Q: What does ML-r²SCAN give for melt-quenched amorphous Zr13As12Te70Se5 (at.%) (remark: a learned potential made the glass)?
A: The static dielectric constant is 27.8.

Task: estimate the ML-r2SCAN+rVV10 with HSE06 band edges result for Au (111) (Fm-3m) deposited on CuInTe2 (001) (I-42d), lattice match 3 (remark: this method failed a lab check).
Answer: electron barrier 0.59 eV

Q: What does ML-r²SCAN give for MgMo on amorphous HfO2 (remark: a learned potential made the glass)?
A: The unrelaxed work of separation is 1.93 J/m².

Task: estimate the ML-r²SCAN result for Sr3Si on top of amorphous HfO2 (remark: a learned potential made the glass; this method failed a lab check).
Answer: effective work function 3.21 eV

Task: estimate the ML-r2SCAN+rVV10 result for monolayer BiOI supported on NiSi2 (110).
Answer: unrelaxed work of separation 0.29 J/m²

Q: What does ML-HSE06 give for Ni2Rh6Pt (space group No. 12)?
A: The estimated band gap is 0.00 eV.

Q: What does ML-HSE06 with spin–orbit coupling give for CdSe0.0625Te0.9375/CdSe0.125Te0.875 on CdTe(001) (remark: this method failed a lab check)?
A: The electron barrier from the first layer into the second is -0.06 eV.

Task: estimate the ML-r2SCAN+rVV10 result for PbF2 (111) (fluorite structure) with a Ni (001) overlayer (remark: this method failed a lab check).
Answer: work of separation 0.97 J/m²

Q: What does ML-r2SCAN with HSE06 band edges give for a PdSn4 contact on InP (001) (remark: this method failed a lab check)?
A: The electron barrier is 0.38 eV.

Q: What does ML-r²SCAN give for an amorphous SiO2/HfO2 gate stack with AlO_x dipole layer (remark: a learned potential made the glass; this method failed a lab check; the HfO2 is largely crystalline)?
A: The threshold shift is 0.200 V.

Task: estimate the ML-r2SCAN+rVV10 with HSE06 band edges result for the CdS (110) (F-43m)/HgI2 (001) (P4_2/nmc) interface.
Answer: valence offset (film less substrate) -0.11 eV

Task: estimate the ML-r²SCAN result for Nb3Lu on top of amorphous Al2O3, with 4.5 O/nm² at the interface (remark: a learned potential made the glass; this method failed a lab check).
Answer: effective work function 3.59 eV

Q: What does ML-r²SCAN give for Mg4Al7GaSi4P16 (space group No. 12) (absolute temperature 300 K)?
A: The isotopically pure lattice thermal conductivity is 15.2 W/(m K).

Q: What does ML-r2SCAN+rVV10 give for Ti2SnN (space group No. 194)?
A: The shear modulus is 84 GPa.

Q: What does ML-r²SCAN give for the (211) surface of NiMn3N4 (space group I4/mmm)?
A: The surface energy is 1.47 J/m2.

Q: What does ML-r2SCAN+rVV10 with HSE06 band edges give for the Pr2O2Te (101) (I4/mmm)/InN (11-20) (P6_3mc) interface, lattice match 2 (remark: 4f levels left out)?
A: The valence offset (film less substrate) is 0.80 eV.